Estimates for ideal, clean interfaces

Compound; Method; Remark; Work of separation [J/m2]
Ni (111)/Pb-terminated PbTiO₃ (100) stack; ML-estimated r2SCAN+rVV10; this method failed a lab check: a work of adhesion's change between two substrates; 1.1
hexagonal TiSe (101̄0)/cubic ScAl₃ (110) interface; ML-estimated r2SCAN+rVV10; -; 1.3
cubic BaTe (100)/trigonal InSiTe₃ (0001) interface; ML-estimated r2SCAN+rVV10; -; 0.4
triclinic HfZrO₄ (101) [baddeleyite (-101)]/tetragonal BaS₃ (101) interface; ML-estimated r2SCAN+rVV10; -; 0.7